Output of a DFT surrogate for materials that may not exist (not simulated directly)

We ran ML-r2SCAN meta-GGA on the interface between crystalline Rh3Ru and a-Al2O3, with 4.5 O/nm² at the interface (remark: a learned potential made the glass; this method failed a lab check) and found that its effective workfunction Φ_eff is 5.8 eV.
When the interface between largely disordered LaIr and a-HfSiO4, with 2 O/nm² at the interface is calculated with ML-r2SCAN meta-GGA (remark: a learned potential made the glass; this method failed a lab check), the effective workfunction Φ_eff is 3.7 eV.
We ran ML-r2SCAN meta-GGA on the interface between BiMo and a-HfO2 (remark: a learned potential made the glass; this method failed a lab check) and found that its effective workfunction Φ_eff is 4.2 eV.
When the interface between CaMn and a-ZrO2, with 2 O/nm² at the interface is calculated with ML-r2SCAN meta-GGA (remark: a learned potential made the glass; this method failed a lab check), the effective workfunction Φ_eff is 3.5 eV.
We ran ML-r2SCAN meta-GGA on the interface between Cr3W and a-Al2O3, with 2 O/nm² at the interface (remark: a learned potential made the glass; this method failed a lab check) and found that its effective workfunction Φ_eff is 4.2 eV.
When the interface between TaW and a-SiO2 is calculated with ML-r2SCAN meta-GGA (remark: a learned potential made the glass; this method failed a lab check), the effective workfunction Φ_eff is 4.1 eV.
When La on amorphous ZrO2 is calculated with ML-r2SCAN meta-GGA (remark: a learned potential made the glass; this method failed a lab check), the effective workfunction Φ_eff is 3.6 eV.
We ran ML-r2SCAN meta-GGA on the interface between PtSc and a-SiO2 (remark: a learned potential made the glass; this method failed a lab check) and found that its effective workfunction Φ_eff is 3.5 eV.
When the interface between MgZr and a-HfO2, with 4.5 O/nm² at the interface is calculated with ML-r2SCAN meta-GGA (remark: a learned potential made the glass; this method failed a lab check), the effective workfunction Φ_eff is 3.4 eV.
We ran ML-r2SCAN meta-GGA on largely disordered AuTl on amorphous HfO2 with 4.5 O/nm² between them (remark: a learned potential made the glass; this method failed a lab check) and found that its effective workfunction Φ_eff is 5.5 eV.
When the interface between crystalline AlTa and a-HfO2, with 2 O/nm² at the interface is calculated with ML-r2SCAN meta-GGA (remark: a learned potential made the glass; this method failed a lab check), the effective workfunction Φ_eff is 3.8 eV.
We ran ML-r2SCAN meta-GGA on W3Tl on amorphous ZrO2 (remark: a learned potential made the glass; this method failed a lab check) and found that its effective workfunction Φ_eff is 4.2 eV.
We ran ML-r2SCAN meta-GGA on the interface between largely disordered ScTa and a-ZrO2 (remark: a learned potential made the glass; this method failed a lab check) and found that its effective workfunction Φ_eff is 3.6 eV.
When TiZr on amorphous ZrO2 is calculated with ML-r2SCAN meta-GGA (remark: a learned potential made the glass; this method failed a lab check), the effective workfunction Φ_eff is 3.7 eV.
When the interface between Os3Nb and a-HfO2 is calculated with ML-r2SCAN meta-GGA (remark: a learned potential made the glass; this method failed a lab check), the effective workfunction Φ_eff is 4.2 eV.
When largely disordered Lu3Nb on amorphous Al2O3 is calculated with ML-r2SCAN meta-GGA (remark: a learned potential made the glass; this method failed a lab check), the effective workfunction Φ_eff is 3.3 eV.
We ran ML-r2SCAN meta-GGA on the interface between crystalline HfN and a-HfO2, with 7 O/nm² at the interface (remark: a learned potential made the glass; this method failed a lab check) and found that its effective workfunction Φ_eff is 4.1 eV.
When the interface between LuSn and a-Al2O3 is calculated with ML-r2SCAN meta-GGA (remark: a learned potential made the glass; this method failed a lab check), the effective workfunction Φ_eff is 3.5 eV.
We ran ML-r2SCAN meta-GGA on the interface between SnZr and a-ZrO2 (remark: a learned potential made the glass; this method failed a lab check) and found that its effective workfunction Φ_eff is 3.8 eV.
We ran ML-r2SCAN meta-GGA on the interface between PdW and a-HfO2 (remark: a learned potential made the glass; this method failed a lab check) and found that its effective workfunction Φ_eff is 4.3 eV.
We ran ML-r2SCAN meta-GGA on the interface between crystalline ZrC and a-Al2O3 (remark: a learned potential made the glass; this method failed a lab check) and found that its effective workfunction Φ_eff is 4.3 eV.
We ran ML-r2SCAN meta-GGA on the interface between crystalline Nb3HfC4 and a-HfSiO4, with 7 O/nm² at the interface (remark: a learned potential made the glass; this method failed a lab check) and found that its effective workfunction Φ_eff is 4.3 eV.
When Tc3V on amorphous HfO2 is calculated with ML-r2SCAN meta-GGA (remark: a learned potential made the glass; this method failed a lab check), the effective workfunction Φ_eff is 4.0 eV.
When the interface between crystalline NbAlN2 and a-ZrO2 is calculated with ML-r2SCAN meta-GGA (remark: a learned potential made the glass; this method failed a lab check), the effective workfunction Φ_eff is 3.8 eV.
When the interface between CuSi3 and a-HfO2 is calculated with ML-r2SCAN meta-GGA (remark: a learned potential made the glass; this method failed a lab check), the effective workfunction Φ_eff is 3.7 eV.
When the interface between Pb3Ru and a-SiO2 is calculated with ML-r2SCAN meta-GGA (remark: a learned potential made the glass; this method failed a lab check), the effective workfunction Φ_eff is 3.9 eV.
When the interface between HfW and a-HfSiO4 is calculated with ML-r2SCAN meta-GGA (remark: a learned potential made the glass; this method failed a lab check), the effective workfunction Φ_eff is 4.0 eV.
We ran ML-r2SCAN meta-GGA on the interface between SnV and a-Al2O3 (remark: a learned potential made the glass; this method failed a lab check) and found that its effective workfunction Φ_eff is 4.4 eV.
We ran ML-r2SCAN meta-GGA on V3Sc on amorphous ZrO2 with 7 O/nm² between them (remark: a learned potential made the glass; this method failed a lab check) and found that its effective workfunction Φ_eff is 3.6 eV.
When the interface between AlSi and a-HfO2, with 2 O/nm² at the interface is calculated with ML-r2SCAN meta-GGA (remark: a learned potential made the glass; this method failed a lab check), the effective workfunction Φ_eff is 3.5 eV.
We ran ML-r2SCAN meta-GGA on the interface between La3Cr and a-SiO2 (remark: a learned potential made the glass; this method failed a lab check) and found that its effective workfunction Φ_eff is 3.1 eV.
When the interface between largely disordered Zn and a-HfO2, with 2 O/nm² at the interface is calculated with ML-r2SCAN meta-GGA (remark: a learned potential made the glass; this method failed a lab check), the effective workfunction Φ_eff is 4.3 eV.